ML estimates for known or invented materials

ML-hybrid DFT (HSE06) run on AsCaF6Sn (space group P-31c) finished: predicted band gap = 2.64 eV
an ML model of an optimally tuned hybrid with spin-orbit coupling run on BGa4O15Sc3TiZn (space group C2) finished: predicted band gap = 5.39 eV
ML-hybrid DFT (HSE06) run on Sr3La3ScTe8 (space group R-3m) finished: predicted band gap = 0.00 eV
ML-hybrid DFT (HSE06) run on C5H2N4 (space group Pca21) finished: predicted band gap = 3.77 eV
ML-hybrid DFT (HSE06) run on Ca3Fe3Ga2Ge6 (space group P-42m) finished: predicted band gap = 0.00 eV
ML-hybrid DFT (HSE06) run on In2SnSr (space group P21/m) finished: predicted band gap = 0.00 eV
ML-hybrid DFT (HSE06) run on AuN8O48S8Ti7 (space group P-1) finished: predicted band gap = 2.08 eV
ML-hybrid DFT (HSE06) run on BaLaAuTeSe2 (space group Cmcm) finished: predicted band gap = 1.80 eV